Surrogate-model predictions

Task: estimate the surrogate HSE06 result for the Li-C pair (Li_i–C_Ga) in wurtzite GaN (remark: shallow levels aren't counted).
Answer: (+2/+1) defect level above the top of the valence band 2.86 eV

Task: estimate the surrogate HSE06 result for the Zn-Nb pair (Zn_Si–Nb_Si) in α-quartz SiO2 (remark: shallow levels aren't counted).
Answer: (-1/-2) defect level above the top of the valence band 6.59 eV